The following values are all machine-learning estimates of the named functional's results, rather than calculations or measurements. Some random noise has been added.

The value we adopt for the ML-predicted r2SCAN+rVV10 work of separation of Au (001)/rutile-type GeO2 (100) with a sheet density of 7.9e14 chlorine atoms per cm² between film and substrate (remark: this method failed a lab check: a work of adhesion's change between two substrates) is 0.5 J/m^2.
For Rh (001) in contact with ZnGa2O4 (001) across an interface containing 2.9 atoms of hydrogen per square nanometre (remark: not checked against measurements), we find the ML-predicted r2SCAN work of separation after relaxation to be 1.0 J/m^2.
System: Ni in an interstitial position adjacent to Pt in an interstitial position (Ni_i–Pt_i) in diamond-cubic germanium (#227); functional: ML-predicted HSE06; association energy for neutral defects (positive means attraction): about 0.7 eV.
In this work, the E_bind (positive if bound) for neutral defects for the complex formed by Pd substituting for Mg and interstitial Zn (Pd_Mg–Zn_i) in MgO at the ML-predicted HSE06 level is 4.91 eV.
For the pair binding energy (neutral pair from neutral constituents, isolated defects minus complex) of Br on O's site next to interstitial Cu in β-Ga2O3 (C2/m), ML-predicted HSE06 yields about -0.8 eV.
The predicted work of adhesion (energy per area to part the interface into relaxed surfaces, leaving the impurity where the energy is lower) for the Sb (0001)/Hf-terminated HfB2 (0001) junction incorporating 9.8 atoms of carbon per square nanometre (remark: this method has passed no lab check, and failed one on pairs that react), using ML-predicted r2SCAN+rVV10, is about 1.1 J/m^2.
The short answer is that the ML-predicted r2SCAN segregation energy (final minus initial energy as the dopant leaves the semiconductor interior for the best interface site) for an extra copper atom between lattice sites at the boundary between Ge (111) and a film of Cr3Ge (A15) (remark: an idealized interface) is about -1.66 eV.
We report the ML-predicted r2SCAN interface segregation energy for sulfur occupying one Si site at the junction of NiSi2 and SiGe (110) (remark: an idealized interface) as -1.5 eV.
For the interstitial trapping energy of germanium containing palladium at an interstitial site attached to a cluster of four Al substituted next to a vacancy (remark: all defects neutral), ML-predicted HSE06 yields 2.96 eV.
Modelling a complex of Li on the Ge site and Zr on the Ge site in α-quartz germanium oxide with ML-predicted HSE06, one finds that the association energy (neutral pair from neutral constituents, > 0 is attractive) is 2.27 eV.
Within the ML-predicted r2SCAN approximation, the interfacial work of separation for a layer of In (101) on a substrate of TiN (110) with 0.94 ML of carbon sandwiched between them (remark: not checked against measurements) takes the value 1.09 J/m^2.
